FrTl5F6 (C2/m) / ML-hybrid DFT (HSE06) / estimated band-gap energy: 3.67 eV
K6Mg4Sn2Te9 (P-1) / ML-hybrid DFT (HSE06) / estimated band-gap energy: 2.27 eV
LaZr3As5 (C2/m) / ML-hybrid DFT (HSE06) / estimated band-gap energy: 0.00 eV
Ca8BiAs5 (I-4) / ML-hybrid DFT (HSE06) / estimated band-gap energy: 0.00 eV